Output of a DFT surrogate for possibly hypothetical materials:

## triclinic MgIn2Se4 (P1, no. 1)
ML-r2SCAN and r2SCAN+rVV10 results
high-frequency dielectric constant: 5.98

## triclinic CaThO3 (P-1, no. 2)
ML-GW (G0W0@r2SCAN) results
estimated band gap: 6.29 eV